| Compound | Functional | Remark | Conduction-band edge of the insulator above that of the semiconductor [eV] |
|---|---|---|---|
| a-Ta2Ti2O9 deposited on Si | ML-r²SCAN with hybrid band edges | a learned potential made the glass; this method failed a lab check | 0.33 |
| a-Hf0.6Ti0.4O2 deposited on 3C-SiC | ML-r²SCAN with hybrid band edges | a learned potential made the glass; this method failed a lab check | 1.43 |
| a-SiTiO4 deposited on 1L-MoS2 | ML-r²SCAN with hybrid band edges | a learned potential made the glass; this method failed a lab check | 1.19 |
| amorphous Nd0.7B0.3O1.5 on 4H-SiC | ML-r²SCAN with hybrid band edges | a learned potential made the glass; this method failed a lab check; 4f levels left out | 0.60 |
| a-ZrO1.45N0.36 deposited on Ga2AsP | ML-r²SCAN with hybrid band edges | a learned potential made the glass; this method failed a lab check | 0.66 |
| amorphous Sm0.8Ti0.2O1.37N0.15 on InAlAs2 | ML-r²SCAN with hybrid band edges | a learned potential made the glass; this method failed a lab check; 4f levels left out | 1.56 |
| a-Sc0.8Si0.2O1.6 deposited on AlGaAs2 | ML-r²SCAN with hybrid band edges | a learned potential made the glass; this method failed a lab check | 1.60 |
| a-Y0.6Lu0.4O1.5 deposited on InAlAs2 | ML-r²SCAN with hybrid band edges | a learned potential made the glass; this method failed a lab check | 1.65 |
| amorphous Al0.5Si0.5O0.7N0.7 on SiGe3 | ML-r²SCAN with hybrid band edges | a learned potential made the glass; this method failed a lab check | 2.48 |
| amorphous Al0.8P0.2O1.7 on Ge | ML-r²SCAN with hybrid band edges | a learned potential made the glass; this method failed a lab check | 3.49 |
| a-BGaO3 deposited on Ge | ML-r²SCAN with hybrid band edges | a learned potential made the glass; this method failed a lab check | 2.03 |
| amorphous AlErO3 on 4H-SiC | ML-r²SCAN with hybrid band edges | a learned potential made the glass; this method failed a lab check; 4f levels left out | 0.67 |
| amorphous Al0.9Si0.1O1.55 on Ge | ML-r²SCAN with hybrid band edges | a learned potential made the glass; this method failed a lab check | 3.00 |
| a-Si2Tm2O7 deposited on GaN | ML-r²SCAN with hybrid band edges | a learned potential made the glass; this method failed a lab check; 4f levels left out | 2.83 |
| a-Ta0.6Dy0.4O2.1 deposited on 1L-MoS2 | ML-r²SCAN with hybrid band edges | a learned potential made the glass; this method failed a lab check; 4f levels left out | 1.98 |
| a-Ho0.8Nb0.2O1.7 deposited on Si | ML-r²SCAN with hybrid band edges | a learned potential made the glass; this method failed a lab check; 4f levels left out | 1.24 |